Machine-learning estimates, not calculations

crystal; theory; remark; ideal work of separation [J m-2]
TaB (001) on Ga (111); estimated r2SCAN+rVV10; -; 3.2
TaB₂ (10-12) on hexagonal C (0001); estimated r2SCAN+rVV10; -; 1.01
P21/c Ca3WO6(010) on F-43m InSb(110); estimated r2SCAN+rVV10; -; 0.73
TiAl(101) on YTaO4(010) (M′-fergusonite structure); estimated r2SCAN+rVV10; this method failed a lab check: a work of adhesion's change between two substrates; 1.43
NiAl (110) on Nb₃Al₂C (110); estimated r2SCAN+rVV10; -; 3.25
Pt (100) on MgAu (111); estimated r2SCAN+rVV10; -; 3.61
CoPt (001) on ZnTe (100); estimated r2SCAN+rVV10; this method failed a lab check: work of separation; 2.09
ScSb (100) on YbPd (111); estimated r2SCAN+rVV10; -; 1.96
TiAl₃ (101) on Pd (111); estimated r2SCAN+rVV10; -; 4.68
Pnma PtSi(100) on P-62m TaN(11-20); estimated r2SCAN+rVV10; -; 1.98
RuO₂ (101) on MgAu (110); estimated r2SCAN+rVV10; -; 2.26
Hf (10-10) on ScGe₂ (021); estimated r2SCAN+rVV10; -; 3.36
TbZn (110) on NiAs (10-11); estimated r2SCAN+rVV10; -; 2.92
Ta₂GaC (0001) on Sr₂NI (11-20); estimated r2SCAN+rVV10; this method failed a lab check: work of separation; 1.21
Mo (110) on LaB₆ (111); estimated r2SCAN+rVV10; -; 3.51
Al (111) on BaGeO₃ (001); estimated r2SCAN+rVV10; this method failed a lab check: work of separation; 0.94
Bi₂TeO₅ (100) on Bi₂Al₄O₉ (100); estimated r2SCAN+rVV10; -; 0.22
La (111)–MoO₂ (010) interface; estimated r2SCAN+rVV10; this method has passed no lab check, and failed one on pairs that react; 3.21
Pm-3m CsAu(110) on R-3m CuAlO2(01-12); estimated r2SCAN+rVV10; -; 0.75
Cmcm TiSi2(021) on Pm-3m LaZn(110); estimated r2SCAN+rVV10; -; 2.53
P63/mmc TiSe(10-10) on I4/m Ta4N5(001); estimated r2SCAN+rVV10; -; 1.1
Cu (111)–YPO₄ (100) interface; estimated r2SCAN+rVV10; this method failed a lab check: a work of adhesion's change between two substrates; 0.76
NdPt₂ (110) on Ca₃WO₆ (010); estimated r2SCAN+rVV10; this method failed a lab check: work of separation; 2.01
BaAg₂ (011) on Zn (0001); estimated r2SCAN+rVV10; -; 1.25